Every entry in this file is a machine-learned estimate of what the listed functional would return, not a calculated or measured result. Some random noise has been added.

Entry for substitutional Zn on the Ge site with a single P atom replacing Ge as its nearest neighbour in SiGe, ordered as zinc blende (the real alloy is random): estimated HSE06 pair binding strength (energy by which the neutral pair lies below its separate neutral constituents) = 1.28 eV.
For the Ba(110)/Zr-ended ZrB2(0001) (aluminium diboride structure) interface after the addition of H at 1.67 monolayer coverage (remark: this method has passed no lab check, and failed one on pairs that react), the impurity-modified work of separation at the estimated r2SCAN+rVV10 level of theory is 1.1 J/m².
The predicted interstitial detachment energy (cost of moving the added interstitial far from the cluster, all species neutral) for Si containing the Mo interstitial attached to the Be2V complex, using estimated HSE06, is about 2.2 eV.
Modelling Ti at an interstitial site at the Si(110) face beneath a layer of Nb3Pt (relaxed from COD 1538015) (remark: an idealized interface) with estimated r2SCAN, one finds that the segregation energy (dopant energy at the best interface site minus that inside the semiconductor) is -1.53 eV.
With exchange and correlation described by estimated r2SCAN, the interfacial segregation energy (energy at the preferred interface site, taking the semiconductor interior as zero) for Mn at an interstitial site at the interface that Si(001) forms with amorphous SiO1.22N0.52 (remark: an idealized interface; a learned potential made the glass) is 0.04 eV.
If estimated HSE06 is used for a vacancy on the As sublattice paired with substitutional Cl on the As site at nearest-neighbour distance in zinc-blende BAs, the resulting neutral-state binding energy is 1.3 eV.
The predicted defect-pair binding energy (all species neutral, positive for attraction) for substitutional Zn on the Si site and an extra Li atom between lattice sites side by side in Si, using estimated HSE06, is 1.4 eV.
Note on substitutional Al at the interface of MgPd (relaxed from COD 1538006) on Si(111) (remark: an idealized interface): minimum segregation energy (interface minus semiconductor interior, at the most favourable site) with estimated r2SCAN is about -1.5 eV.
If you need the energy of segregation (dopant at the optimal interface site minus dopant in the semiconductor) for the Se-on-Si substitution at the plane of contact between Ca5Ge3 (relaxed from COD 1525750) and Si(001) (remark: an idealized interface), estimated r2SCAN gives about -3.0 eV.
